{"compound": "Ba0.5Pb0.5TiO3/Sr0.5Pb0.5SnO3 interface (substrate: PbZr0.25Hf0.75O3(001))", "method": "an ML model of a dielectric-dependent hybrid+SOC", "remark": "this method failed a lab check", "VBO (Ba0.5Pb0.5TiO3 − Sr0.5Pb0.5SnO3) [eV]": 0.4}
{"compound": "magnesium chromate (MgCrO4)", "space_group": "C2/m", "method": "ML-r²SCAN+U", "remark": "without LO-TO splitting", "highest-frequency Γ mode without LO–TO splitting [cm-1]": 1044}
{"compound": "amorphous Si6Sb38Te18Se38 (at.%)", "method": "an ML model of a learned potential", "mass density ρ_m [g cm⁻³]": 5.1}
{"compound": "Ti2CaC3 (011) surface", "space_group": "Immm", "method": "an ML model of the study of adsorption in HSE06 (starting from r²SCAN's structures)", "hybrid-DFT (HSE06) adsorption energy for *H [eV]": -1.0}
{"compound": "tin (Sn)", "space_group": "Fd-3m", "system": "dilute solid solution of gallium", "method": "ML-r2SCAN meta-GGA", "enthalpy of dissolution of the solute from its elemental form [eV]": 0.2}
{"compound": "ScCu2Sr2O2S2", "space_group": "I4/mmm", "method": "ML-r²SCAN and PBEsol+U", "static dielectric constant ε_0": 23}
{"compound": "RbAgZnSe2", "space_group": "Cmme", "method": "ML-HSE06 hybrid DFT", "estimated energy band gap [eV]": 2.6}
{"compound": "Sn4Cr8Zr3N", "space_group": "C2/m", "method": "ML-r2SCAN meta-GGA", "ω_p [eV]": 1.6}
{"compound": "Ta73Ca15B12 glass (at.%)", "method": "ML-r2SCAN meta-GGA", "remark": "a learned potential made the glass; the modulus is about 15% above a fully relaxed glass's", "elastic modulus [GPa]": 90}
{"compound": "InHoTe2", "space_group": "R-3m", "system": "missing Te atom, at the defect's most favorable μ limit", "method": "ML-r²SCAN+rVV10 with HSE06 band edges", "remark": "further charges may be stable", "midgap formation energy [eV]": 2.7}
{"compound": "ordered BeTe0.6Se0.4", "space_group": "I-4m2", "system": "O at the Se position, at the defect's most favorable μ limit", "method": "ML-r²SCAN with HSE06 band edges", "remark": "further charges may be stable", "midgap formation energy [eV]": 2.4}
{"compound": "NbPNCl7", "space_group": "P2_1/c", "system": "neutral missing Nb atom, Nb-rich", "method": "ML-r²SCAN+rVV10", "ΔE_f [eV]": 9.7}
{"compound": "InBa4O", "space_group": "Pbam", "method": "ML-r2SCAN meta-GGA", "incompressibility [GPa]": 21}
{"compound": "LiF (110)–Ag (111) interface", "method": "ML-r²SCAN+rVV10", "remark": "this method failed a lab check", "work of separation [J/m2]": 0.5}
{"compound": "ZrSiSe/1L MoSe2", "method": "ML-r²SCAN+rVV10", "work of separation without relaxation [J/m2]": 0.3}
{"compound": "Zn2Ge", "space_group": "Pnma", "method": "ML-r2SCAN meta-GGA", "direction-averaged coefficient of linear thermal expansion (CLTE) at room temperature [ppm/K]": 22}
{"compound": "RbZn2HP2O8", "space_group": "P-1", "system": "vanadium at the Zn position", "method": "ML-DD-RSH-CAM", "remark": "further charges may be stable", "transition level ε(+1/0) measured from the VBM [eV]": 6.0}
{"compound": "amorphous Hf79Zr16Y5 oxide", "method": "ML-r²SCAN+rVV10", "remark": "a learned potential made the glass", "elastic modulus [GPa]": 148}
{"compound": "Mo impurity in Ir at T = 800 K", "method": "ML-r2SCAN meta-GGA", "grain boundary segregation free energy [eV]": -0.1}
{"compound": "AuAl2 (111)/1L phosphorene", "method": "ML-r²SCAN+rVV10 with HSE06 band edges", "remark": "this method failed a lab check", "Schottky barrier to the conduction band [eV]": 0.4}
{"compound": "Cu2HgAl3PS5", "space_group": "P-4", "method": "ML-r2SCAN meta-GGA", "ΔE_f [eV per atom]": -0.8}
{"compound": "amorphous SiO2–Al2O3–Sc2O3–TiO2 (62.3 mol% SiO2, 10.2 mol% Al2O3, 9.6 mol% Sc2O3, 18 mol% TiO2)", "method": "ML-r2SCAN meta-GGA", "remark": "a learned potential made the glass", "estimated band gap including tail states [eV]": 3.3}
{"compound": "Pd4TlAs3", "space_group": "Imm2", "system": "(100) surface", "method": "ML-r2SCAN meta-GGA", "work function φ [eV]": 4.6}
{"compound": "RhBiLi4O6", "space_group": "C2", "method": "ML-HSE06 hybrid DFT", "estimated energy band gap [eV]": 2.4}
{"compound": "SnPb2S3", "space_group": "Fmmm", "method": "ML-r²SCAN+rVV10", "incompressibility [GPa]": 58}
{"compound": "BaAgInSe3", "space_group": "P21/m", "system": "(20-1) surface", "method": "ML-r²SCAN+rVV10", "specific surface energy [J/m2]": 0.6}
{"compound": "C2H6K3O8P", "space_group": "P-1", "method": "ML-r²SCAN+rVV10", "ΔE_f [eV per atom]": -1.5}
{"compound": "Mg3LaP2", "space_group": "P6/mmm", "method": "ML-DFT (PBEsol)", "bulk resistivity at room temperature [micro-ohm cm]": 48}
{"compound": "BaSrZn2O2Se2", "space_group": "P3m1", "system": "Cl on O's site", "method": "ML-r²SCAN with HSE06 band edges", "remark": "further charges may be stable", "transition level ε(0/-1) measured from the VBM [eV]": 3.2}
{"compound": "Y2SeS2", "space_group": "P-3m1", "method": "ML-r2SCAN meta-GGA", "high-frequency dielectric constant ε_∞": 6.1}
{"compound": "amorphous Sn44Ti33Sr23 oxide", "method": "ML-r²SCAN+rVV10", "remark": "a learned potential made the glass", "formation energy relative to the pure elements [eV per atom]": -2.6}
{"compound": "Sn3Be electrode on amorphous ZrO2", "method": "ML-r2SCAN meta-GGA", "remark": "a learned potential made the glass", "ideal work of separation with unrelaxed surfaces [J/m2]": 1.3}